The point defect Zn_Al in Al1 Cu1 O4 Zn2 [I-42m] (under the most favorable growth conditions for the defect) was studied in ML-r2SCAN with HSE06 band edges (remark: further charges may be stable), where its formation energy with Fermi level in mid gap equals 0.29 eV. Within ML-r2SCAN+rVV10 with HSE06 band edges, the point defect Se_i in Cd1 Se3 Zn2 [Cc] (under the most favorable growth conditions for the defect) (remark: further charges may be stable) is found to have a formation energy with Fermi level in mid gap of 2.06 eV. The point defect V_Y in S4 Sn3 Y1 [P-1] (under the most favorable growth conditions for the defect) was studied in ML-r2SCAN with HSE06 band edges (remark: further charges may be stable), where its formation energy with Fermi level in mid gap equals 0.64 eV. The point defect F_Se in Al1 Se3 Si1 [P-31m] (under the most favorable growth conditions for the defect) was studied in ML-r2SCAN+rVV10 with HSE06 band edges (remark: further charges may be stable), where its formation energy with Fermi level in mid gap equals 1.66 eV. Within ML-r2SCAN with HSE06 band edges, the point defect La_Y in F1 Te1 Y1 [P4/nmm] (under the most favorable growth conditions for the defect) (remark: further charges may be stable) is found to have a formation energy with Fermi level in mid gap of 0.13 eV. Within ML-r2SCAN with HSE06 band edges, the point defect Ag_Br in Ag24 Br8 O1 S7 [P-1] (under the most favorable growth conditions for the defect) (remark: further charges may be stable) is found to have a formation energy with Fermi level in mid gap of 0.85 eV. The point defect V_O in C1 F5 N1 O1 S1 [P-1] (under the most favorable growth conditions for the defect) was studied in ML-r2SCAN+rVV10 with HSE06 band edges (remark: further charges may be stable), where its formation energy with Fermi level in mid gap equals 0.98 eV. The point defect Cu_La in Cu1 La3 Pd1 Se7 [P63] (under the most favorable growth conditions for the defect) was studied in ML-r2SCAN+rVV10 with HSE06 band edges (remark: further charges may be stable), where its formation energy with Fermi level in mid gap equals 1.53 eV. Within ML-r2SCAN with HSE06 band edges, Pb on Ca's site in Ca6PbO8 [Fm-3m] (in the growth that favours it most) (remark: further charges may be stable) is found to have a formation energy with Fermi level in mid gap of 0.42 eV. Within ML-r2SCAN with HSE06 band edges, the point defect Si_B in B3 Ho1 Li6 O9 [P21/c] (under the most favorable growth conditions for the defect) (remark: further charges may be stable) is found to have a formation energy with Fermi level in mid gap of 0.94 eV. The point defect O_i in B1 Ca1 La1 O4 [Pnma] (under the most favorable growth conditions for the defect) was studied in ML-r2SCAN with HSE06 band edges (remark: further charges may be stable), where its formation energy with Fermi level in mid gap equals 0.99 eV. The point defect Sb_Si in Cu2 S3 Si1 Te1 Zn1 [Cm] (under the most favorable growth conditions for the defect) was studied in ML-r2SCAN with HSE06 band edges (remark: further charges may be stable), where its formation energy with Fermi level in mid gap equals 1.55 eV. The point defect Hf_i in Ca2 Hf1 O4 [I4/mmm] (under the most favorable growth conditions for the defect) was studied in ML-r2SCAN with HSE06 band edges (remark: further charges may be stable), where its formation energy with Fermi level in mid gap equals -0.60 eV. Ag on Be's site in Be2TeSe [I-42d] (in the growth that favours it most) was studied in ML-r2SCAN with HSE06 band edges (remark: further charges may be stable), where its formation energy with Fermi level in mid gap equals 0.51 eV. F on Te's site in Cd5TeS4 [I-4m2] (in the growth that favours it most) was studied in ML-r2SCAN+rVV10 with HSE06 band edges (remark: further charges may be stable), where its formation energy with Fermi level in mid gap equals 0.49 eV. Within ML-r2SCAN+rVV10 with HSE06 band edges, the point defect Mg_Zn in Mg2 Te3 Zn1 [Cc] (under the most favorable growth conditions for the defect) (remark: further charges may be stable) is found to have a formation energy with Fermi level in mid gap of -0.01 eV. Within ML-r2SCAN with HSE06 band edges, the point defect Ga_Ni in Fe2 Ni1 O6 Si1 [P-1] (under the most favorable growth conditions for the defect) (remark: further charges may be stable) is found to have a formation energy with Fermi level in mid gap of 0.17 eV. Fe on Mo's site in MoO3 [Pbcm] was studied in an ML model of the study of a defect (r2SCAN, against HSE06's band edges) (remark: further charges may be stable), where its defect's formation energy in mid-gap, under the growth that favours it equals 3.45 eV. Li on Hg's site in HgCd2SeS2 [Cmc21] (in the growth that favours it most) was studied in ML-r2SCAN+rVV10 with HSE06 band edges (remark: further charges may be stable), where its formation energy with Fermi level in mid gap equals 0.33 eV. The point defect Si_Sn in ordered CaMgSn0.5Si0.5 [P4mm] (under the most favorable growth conditions for the defect) was studied in ML-r2SCAN with HSE06 band edges (remark: further charges may be stable), where its formation energy with Fermi level in mid gap equals 0.01 eV. The point defect H_i in Ca1 O7 W2 [Cmc21] was studied in an ML model of the study of a defect (r2SCAN, against HSE06's band edges) (remark: further charges may be stable), where its defect's formation energy in mid-gap, under the growth that favours it equals -0.89 eV. Within an ML model of the study of a defect (r2SCAN+rVV10, against HSE06's band edges), interstitial H in ZrRuTe [F-43m] (remark: further charges may be stable) is found to have a defect's formation energy in mid-gap, under the growth that favours it of 1.52 eV. The point defect Sn_Sr in strontium stannate [R-3c] (under the most favorable growth conditions for the defect) was studied in ML-r2SCAN with HSE06 band edges (remark: further charges may be stable), where its formation energy with Fermi level in mid gap equals 0.32 eV. Within an ML model of the study of a defect (r2SCAN, against HSE06's band edges), the point defect K_i in antifluorite magnesium silicide (remark: further charges may be stable) is found to have a defect's formation energy in mid-gap, under the growth that favours it of 2.39 eV.